Estimates, from a fitted model

Each compound, then its ML-estimated polycrystalline bulk modulus [GPa]
Al3B4 [Immm]: 151
BiSZr2: 109
H4S9Te2W: 17.5
O0.5Se0.5: 18.6
HYb: 39.9
Cu0.75Fe2.25N0.98O0.05: 176
CsB3HCN5: 39.1
GaMo7Ti: 239
LaMn0.9Ga0.1O3: 137
Cd2GeLaP [I4/mmm, tetragonal]: 67
Gd2CuW2S2O14: 77
K0.95Rb0.05Au5 [P6/mmm, hexagonal]: 91
As2CaEu: 47.1
Ba2CaCu2(GdO4)2: 107
Cd2CoNiSn2: 95
CrV0.5Mn0.5O4: 82
P3AlS: 54
Al0.06Ga0.94PO4: 40.1
PO2: 25.5
Br4RbRh: 14.7
Yb2Al11: 76
Cu(ClO3)2: 18.8
GdB0.14Rh3C0.86: 191
SN2: 8.9